Machine-learning estimates for known or invented materials

monoclinic NbNiAu (C2/m) by ML-r2SCAN → lowest principal unscreened plasma frequency 3.30 eV
monoclinic AgBiF4 (C2/c) by ML-r2SCAN+rVV10 → ΘD 214 K
monoclinic Ca2AgAlAs2Se (P2/m) by ML-DD-r2SCANH with spin-orbit coupling → difference between the lowest direct and fundamental band gaps (E_dir − Eg) in DD-r2SCANH 0.000 eV
tetragonal Mg4BiPO (I4mm) by ML-r2SCAN → abs(dh) 2.85 pC/N
monoclinic Ca2Pd2Te3 (C2/m) by ML-r2SCAN → estimated band gap in the presence of spin-orbit coupling 0.00 eV
cubic HfTi8CO20 (I-43m) by ML-r2SCAN → longitudinal sound velocity 7.51 km/s
orthorhombic Cs2Np2Ni5 (Cmce) by ML-r2SCAN+rVV10 → DOS at EF 0.62 per eV per atom
monoclinic Li2TaAl2InAs4O18 (P2_1) by ML-HSE06 → clamped-ion polarisability 31.7 Å³ per formula unit
Sc3In3Cu2Pd (P42) by ML-r2SCAN → ħω_p (intraband, unscreened) 3.24 eV
tetragonal Ca2Pb2GdCu3O8 (P4/mmm) by ML-r2SCAN → energy separation to the next conduction band of the same spin 0.02 eV
rhombohedral Mn6Ga4Ag2Pt3Au6 (R-3m) by ML-r2SCAN → ν 0.404
orthorhombic La4Ga3Ag7 (Fmmm) by ML-r2SCAN → interband part of Im ε(ω) at a photon energy of 1.5 eV 20.1
orthorhombic Y2NiGa8 (Amm2) by ML-r2SCAN → density of states at the Fermi level with spin-orbit coupling 0.311 per eV per atom
orthorhombic YMnAlSi2 (Immm) by ML-r2SCAN → single-crystal elastic constant C11 185 GPa
cubic Sr2ZrPdO6 (Fm-3m) by ML-r2SCAN → single-crystal elastic constant C44 75.7 GPa
tetragonal Hf12Ga3Cu8Si4Ge2 (P4/mcc) by ML-PBEsol → Young's modulus 213 GPa
hexagonal YS2Ge (P6_3/mmc) by ML-r2SCAN → phonon contribution to the Helmholtz free energy (T = 600 K) -157 meV atom⁻¹
triclinic Ti2Nb6Mo (P-1) by ML-r2SCAN → DOS at EF 1.25 per eV per atom
tetragonal InGe3O3F10 (I-4m2) by ML-r2SCAN+rVV10 → electron DOS mass mde 4.7 m_0
orthorhombic Sc3Ga2Al (Cmmm) by ML-r2SCAN → volume per atom 18.8 Å³/atom
In0.4375Ga0.5625As0.25P0.75/Ga0.25In0.75As heterojunction, pseudomorphic on GaAs(001) by ML-HSE06+SOC → estimated energy gap of In0.75Ga0.25As 0.488 eV
Mg7WC8 (Fm-3m) by ML-r2SCAN → shear wave velocity 4.76 km/s
rhombohedral Ba6Hf5Sc6AlAg2 (R-3m) by ML-r2SCAN → reflectivity (550 nm) 53.9 %
tetragonal Ce3LuFe2Co12B5 (I4/mmm) by ML-r2SCAN → spontaneous magnetization 0.481 T